The numbers that follow are not calculations or measurements: all are machine-learned estimates of what the specified method would give. Some random noise has been added.

If ML-predicted HSE06 is used for Li at a site normally held by Zn in the first coordination shell of one P atom in place of a host S atom in zinc-blende ZnS, the resulting pair binding strength (energy by which the neutral pair lies below its separate neutral constituents) is 0.5 eV.
With exchange and correlation described by ML-predicted HSE06, the binding energy (separated minus paired, all defects neutral) for Nb on the Ge sublattice next to Cr at a site normally held by Ge in germanium is 2.1 eV.
The ML-predicted HSE06 overall cluster binding energy (all species neutral, positive when more stable than the fully separated parts) for a vacancy whose nearest neighbours include one Ge and one Te in silicon is 3.53 eV.
For an extra Ru atom between lattice sites at the interface that Ge(110) forms with Ir2Si (Co2Si type) (remark: an idealized interface), we find the ML-predicted r2SCAN energy of segregation (dopant at the optimal interface site minus dopant in the semiconductor) to be -2.97 eV.
For the relaxed work of separation (cost per unit area of detaching the film, with the impurity on the more favourable face) for C40-type TaSi2(11-21) coated with CuZn(110), with S at 7.8 atoms per nm² at the boundary (remark: not checked against measurements), the ML-predicted r2SCAN value is 0.7 J/m2.
For one Ag atom in place of a host Si atom next to one In atom in place of a host Ge atom in SiGe, ordered as zinc blende (the real alloy is random), the ML-predicted HSE06 pairing energy (isolated neutral defects minus neutral pair, positive if bound) is about 0.6 eV.
Checked the ML-predicted HSE06 neutral-state binding energy for the Zr_i defect next to F at a site normally held by O in bixbyite Y2O3 and got about -0.3 eV.
The ML-predicted HSE06 neutral-pair binding energy for the Hf_i defect directly beside Sn at a site normally held by Ge in SiGe, ordered as zinc blende (the real alloy is random) is about 0.56 eV.
The short answer is that the ML-predicted r2SCAN interface segregation energy for Mg occupying one Ge site at the Li/Ge(110) interface (remark: an idealized interface) is -1.5 eV.
The entry for the first-neighbour pair formed by one Cr atom in place of a host N atom and the Mo-on-N substitution in Si2N2O (Cmc21) records the ML-predicted HSE06 association energy (energy released on pairing, with all species neutral) as 1.0 eV.
System: zinc-blende AlAs containing Co at an interstitial site and an extra W atom between lattice sites as nearest neighbours; functional: ML-predicted HSE06; defect binding energy (pair and separate parts all uncharged, positive means bound): 1.5 eV.
For an interstitial W atom paired with substitutional Cl on the Se site at nearest-neighbour distance in ZnSe (F-43m), the neutral complex binding energy expected from ML-predicted HSE06 is about 0.13 eV.
With the ML-predicted HSE06 functional, the binding energy (drop in energy from two distant neutral defects to one neutral pair) for the nearest-neighbour configuration of the Cu_B substitutional defect and S at a site normally held by N in bulk hexagonal BN works out to 6.01 eV.
The ML-predicted r2SCAN functional places the interface segregation energy (referenced to the dopant inside the semiconductor, negative if the best interface site attracts it) for interstitial Li placed at the YZn-on-Si(110) interface (remark: an idealized interface) at -0.3 eV.
We consider Mn at an interstitial site and Be substituting for Ge side by side in Ge (Fd-3m) (remark: all defects neutral), for which the ML-predicted HSE06 defect-pair binding energy is 2.1 eV.
Next is Sb(0001) on TaN-ended ε-Fe2N-type Ta2N(-12-11) with Cl at 1.00 monolayer coverage trapped beneath the film (remark: this method has passed no lab check, and failed one on pairs that react), where ML-predicted r2SCAN+rVV10 puts the work of separation after relaxation at 0.5 J/m2.
